compound  symmetry  system  functional  remark  result
Fe2TeO6  P321  interstitial Te  ML-r²SCAN with HSE06 band edges  further charges may be stable  (0/-1) CTL above the VBM 2.97 eV
TaIr deposited on 4H-SiC (0001̄)  -  -  ML-r2SCAN  -  specific interface energy γ_i 1.39 J/m²
La₃ScZn₄Ag₄As₈  P1  -  ML-r²SCAN+rVV10  -  B_0 76 GPa
Ni5RuAl6  Cmmm  -  ML-r2SCAN  -  enthalpy of formation -0.69 eV/atom